{"formula": "Fr2Mg3Te4", "sg": "P-3c1, #165", "xc": "ML-r2SCAN", "electronic permittivity": 4.68}